# Values estimated by a neural network for real and hypothetical materials (not calculations)

We ran ML-r2SCAN+rVV10 on TiN (001)/W-terminated W2B (001) (remark: this method failed a lab check) and found that its W_sep is 3.18 J m⁻².
When Pd (111)/TaN-terminated Ta2N (−12−11) is calculated with ML-r2SCAN+rVV10 (remark: this method failed a lab check), the W_sep is 4.59 J m⁻².